Estimated by a model fitted to DFT

[ML-estimated HSE06] aluminium nitride (AlN), P–Mn complex (P_Al–Mn_i) (remark: shallow levels aren't counted): trap level E_t − E_v (2+/+) = 3.37 eV
[ML-HSE06] indium monophosphide (InP), Ga–Li complex (Ga_P–Li_i): complex binding energy for neutral pair from neutral constituents (energy released on pairing) = 1.09 eV
[ML-estimated HSE06] h-boron nitride (space group P63/mmc), Ti–vacancy complex (Ti_B–Vac_N) (remark: shallow levels aren't counted): trap level E_t − E_v (2+/+) = 0.76 eV
[ML-HSE06] o-hafnium(IV) oxide (space group Pca21), C–Ta complex (C_Hf–Ta_Hf): complex binding energy for C_Hf^{3+} + Ta_Hf^{+} + h⁺ → (C_Hf-Ta_Hf)^{5+} (energy released on pairing) = 0.03 eV
[estimated HSE06] diamond (carbon), substitutional P atom adjacent to a vanadium interstitial: complex binding energy for P_C^{+} + vanadium_i^{+} → (P_C-vanadium_i)^{2+} (energy released on pairing) = -0.7 eV
[surrogate HSE06] monoclinic gallium sesquioxide, C–Ge complex (C_O–Ge_Ga): complex binding energy for Fermi energy at the conduction band edge (energy released on pairing) = 1.61 eV
[estimated HSE06] elemental silicon (Si), Pt–W complex (Pt_Si–W_Si) (remark: shallow levels aren't counted): trap level E_t − E_v (+/0) = 0.61 eV
[estimated r2SCAN] boron monoarsenide (BAs) (space group F-43m), diffusion of interstitial Sb, zinc-blende, +1 charge state: migration barrier = 1.89 eV
[surrogate HSE06] wurtzite BeO (space group P63mc), B on Be's site next to interstitial Cu (remark: shallow levels aren't counted): trap level E_t − E_v (2+/0) = 5.77 eV
[ML-predicted HSE06] calcium difluoride (CaF2) (space group Fm-3m), migration of the Hf_Ca–Vac_Ca pair, fluorite-type, -2 charge state: migration barrier = 2.61 eV
[estimated HSE06] zinc telluride (ZnTe), W–F complex (W_Zn–F_i): complex binding energy for W_Zn^{+} + F_i^{-} → (W_Zn-F_i)^{0} (energy released on pairing) = 0.56 eV
[estimated HSE06] zinc monoselenide (ZnSe), migration of the Ti_Zn–Vac_Zn pair, -1 charge state: migration barrier = 1.59 eV
[estimated HSE06] monoclinic zirconium(IV) oxide, O–Ti complex (O_Zr–Ti_Zr): complex binding energy for O_Zr^{3-} + Ti_Zr^{-} → (O_Zr-Ti_Zr)^{4-} (energy released on pairing) = 0.26 eV
[estimated HSE06] germanium (Ge), Cr–O complex (Cr_i–O_i) (remark: shallow levels aren't counted): trap level E_t − E_v (+/0) = 0.69 eV
[estimated HSE06] β-trisilicon tetranitride, Al–Li complex (Al_Si–Li_i): complex binding energy for Al_Si^{-} + Li_i^{-} → (Al_Si-Li_i)^{2-} (energy released on pairing) = -0.27 eV
[ML-HSE06] 2H-tungsten(IV) sulfide, Ti–vacancy complex (Ti_W–Vac_W): complex binding energy for neutral pair from neutral constituents (energy released on pairing) = 0.81 eV
[estimated HSE06] 3C-carborundum (space group F-43m), Au–O complex (Au_C–O_C): complex binding energy for Au_C^{-} + O_C^{+} → (Au_C-O_C)^{0} (energy released on pairing) = 2.47 eV
[ML-HSE06] indium gallium zinc oxide (InGaZnO4) (space group P2/m), As–Mg complex (As_In–Mg_Zn), alloy in an ordered configuration: complex binding energy for As_In^{0} + Mg_Zn^{0} → (As_In-Mg_Zn)^{0} (energy released on pairing) = 0.09 eV
[ML-predicted r2SCAN] germanium(IV) oxide (GeO2) (space group P3121), migration of the Te_O–Vac_O pair, α-quartz, neutral: migration barrier = 3.6 eV
[estimated HSE06] hafnium zirconate (HfZrO4) (space group Pc), C–H complex (C_Zr–H_i), alloy in an ordered configuration: complex binding energy for C_Zr^{+} + H_i^{+} → (C_Zr-H_i)^{2+} (energy released on pairing) = 1.03 eV
[ML-HSE06] anatase titanium(IV) oxide (space group I41/amd), In–N complex (In_Ti–N_i): complex binding energy for Fermi energy at mid-gap (energy released on pairing) = 0.4 eV
[ML-HSE06] quartz (silicon(IV) oxide) (space group P3221), Al–Cr complex (Al_Si–Cr_i) (remark: shallow levels aren't counted): trap level E_t − E_v (0/−) = 5.92 eV
[estimated r2SCAN] gallium monoarsenide (GaAs), diffusion of interstitial Pd, neutral: migration barrier = 0.36 eV
[ML-HSE06] zinc-blende SiGe, S incorporated on the Ge sublattice adjacent to vanadium incorporated on the Ge sublattice, alloy in an ordered configuration (remark: shallow levels aren't counted): trap depth E_c − E_t (+/0) = 0.24 eV